{"formula": "Cu₆Al₂O (copper aluminum oxide)", "sg": "Fm3̄m", "xc": "ML-DFT (r2SCAN)", "αV/3 at 300 K [ppm/°C]": 16.5}
{"formula": "Y (0001)/orthorhombic perovskite-structured LaScO₃ (001) interface", "xc": "ML-r2SCAN+rVV10", "remark": "this method failed a lab check", "interface separation energy [J m-2]": 1.90}
{"formula": "Ni (111)/rock salt-structured HfC (110) interface", "xc": "ML-r2SCAN+rVV10", "remark": "this method failed a lab check", "interface separation energy [J m-2]": 4.59}
{"formula": "Ba₆Si₃Se₁₀S₅", "sg": "Cm", "xc": "ML-r2SCAN+rVV10", "remark": "without LO-TO splitting", "highest-frequency Γ mode without LO–TO splitting [cm^-1]": 584}
{"formula": "GeN₂S₂O₈F₆", "sg": "P2₁/c", "xc": "ML-DFT (r2SCAN)", "mh [m0]": 20.7}
{"formula": "CsAlTe2", "sg": "I4/mcm", "case": "(110) surface", "xc": "ML-DFT (r2SCAN)", "ionization potential [eV]": 3.15}
{"formula": "orthorhombic InGaN₂ (100) [wurtzite (11-20)] on top of orthorhombic GeSe (001)", "xc": "ML-r2SCAN+rVV10", "remark": "this method failed a lab check", "work of separation per unit area [J m-2]": 1.15}
{"formula": "C₇H₁₂NaBrI₂O₇S", "sg": "P1̄", "xc": "ML-r2SCAN+rVV10", "enthalpy of formation [eV per atom]": -0.57}